Estimates for ideal, clean interfaces

## Mg(0001) on a ζ-Fe2N-type W2C(101) substrate
estimated r2SCAN+rVV10 results
remark: this method has passed no lab check, and failed one on pairs that react
separation work: 2.66 J/m2